Machine-learning estimates for known or invented materials (not first-principles results)

a-Ti22.2Zn7.5Zr6.1O64.2 by ML-r2SCAN with HSE06's shift (remark: a learned potential made the glass; this method failed a lab check) → predicted optical band gap E_g from the Tauc plot 4.11 eV
a-Zr21.4La11.1Sc3.2O64.3 by ML-r2SCAN with HSE06's shift (remark: a learned potential made the glass; this method failed a lab check) → predicted optical band gap E_g from the Tauc plot 5.22 eV
amorphous hafnium-tellurium-selenium (31 at.% Hf, 26 at.% Te and 43 at.% Se) by ML-r2SCAN with HSE06's shift (remark: a learned potential made the glass; this method failed a lab check) → predicted optical band gap E_g from the Tauc plot 1.70 eV
amorphous B61Hf39 oxynitride with 50% N by ML-r2SCAN with HSE06's shift (remark: a learned potential made the glass; this method failed a lab check) → predicted optical band gap E_g from the Tauc plot 3.89 eV
amorphous magnesium-arsenic-sulfur (48 at.% Mg, 27 at.% As and 25 at.% S) by ML-r2SCAN with HSE06's shift (remark: a learned potential made the glass; this method failed a lab check) → predicted optical band gap E_g from the Tauc plot 2.32 eV
a-Pb16Ta12.3Ge6.2Nb1.8O63.7 by ML-r2SCAN with HSE06's shift (remark: a learned potential made the glass; this method failed a lab check) → predicted optical band gap E_g from the Tauc plot 3.99 eV
amorphous tin-silicon-selenium (3 at.% Sn, 8 at.% Si and 89 at.% Se) by ML-r2SCAN with HSE06's shift (remark: a learned potential made the glass; this method failed a lab check) → predicted optical band gap E_g from the Tauc plot 1.48 eV
amorphous Bi61Ge39 oxide by ML-r2SCAN with HSE06's shift (remark: a learned potential made the glass; this method failed a lab check) → predicted optical band gap E_g from the Tauc plot 3.70 eV